Estimates, from a fitted model

# ML-estimated elastic constant C11 [GPa]
CsZnF3 | 81
Zn2Cd | 137
K₃CoBr₅ | 25.9
In2Mg3O12Si3 | 255
NiGa₃ | 171
LiFeCl₃ | 45.9
CdAg₂I₄ | 17.4
RbMn₀.₇Rh₀.₃Bi | 41.4
Ni₀.₅Cu₀.₅O | 226
NaSmO2 | 195
Co₀.₁₄Mn₀.₈₆Cr₂O₄ | 251
K₃Al₂InTe₆ | 31.3
P4/nmm SmClO₀.₄Se₀.₆ | 112
Fe₀.₄₇Pd₀.₅₃ | 267
Sb₀.₂₅P₀.₇₅ | 135
CrCoF₆ | 55
Er₂Mg₄FeGe₂ | 123
I4/mmm HoCo2B2Rh | 380
Cd₂Ge | 90
Sr0.8Ba1.2CoMoO6 | 196
Gd₃Cd₆Rh | 100
Sb0.01P0.99 | 147
VGe₂ | 260
Y2SeO2 | 198
InTl | 41.3
KNbBrCl₅ | 20.0
Cs₂TlICl₆ | 20.1
Ca₀.₂Ni₀.₈O | 301
P6₃/mmc KNi₀.₂Pd₀.₈Cl₃ | 28.6
NaZrF₅ | 82
Sc2CuO4 | 317
F-43m YRhSe | 166